| Formula | Symmetry | System | Theory | Remark | Result |
|---|---|---|---|---|---|
| film of tetragonal Si₃Ge (112) [diamond structure (110)] on hexagonal MoSe₂ (0001) | - | - | ML-r2SCAN+rVV10 with HSE06 band edges | - | valence offset (film less substrate) 0.23 eV |
| thorium oxide selenide | No. 129 | Br_{Se} center | ML-r2SCAN with HSE06 band edges | further charges may be stable | transition level above valence band (+1/0) 1.61 eV |
| sodium trichloride(101) surface | No. 62 | - | ML-r2SCAN+rVV10 | - | surface energy 0.19 J/m² |
| amorphous La₀.₅₃Zr₀.₄₇O₁.₇₃ | - | - | ML-r2SCAN+rVV10 | a learned potential made the glass | Young's modulus 101 GPa |
| CuRh₆Sc₅ | No. 71 | - | ML-r2SCAN | - | bulk modulus 156 GPa |
| HfN₃Ta₂W₃ | No. 59 | - | ML-r2SCAN | - | formation energy -0.97 eV per atom |
| amorphous Sb62Al28Y10 oxide | - | - | ML-r2SCAN | a learned potential made the glass | predicted gap with tail states 2.81 eV |
| Ba₂InSe₅Y(130) surface | No. 36 | from the bulk band edges | ML-HSE06 | - | ionization potential 5.40 eV |
| film of B1 MgO (100) on trigonal ZrS₂ (0001) | - | - | ML-r2SCAN+rVV10 with HSE06 band edges | - | valence offset (film less substrate) 0.16 eV |
| Hf₃N(101̄3) surface | No. 182 | - | ML-r2SCAN | - | surface energy 2.35 J/m² |
| bismuth sulphide | No. 60 | Sn_{Bi} center, growth conditions giving the lowest defect formation energy | ML-r2SCAN with HSE06 band edges | further charges may be stable | formation energy with Fermi level in mid gap 0.56 eV |
| CoAl (110) bonded to InTaO₄ (1̄11) | - | - | ML-r2SCAN+rVV10 | this method failed a lab check | work of separation 1.60 J/m² |